Estimates for ideal, clean interfaces

According to ML-predicted r2SCAN+rVV10, Ag(001) on TaC(001) (rock salt structure) (remark: this method has passed no lab check, and failed one on pairs that react) has a work of separation W<sub>sep</sub> of 1.66 J/m².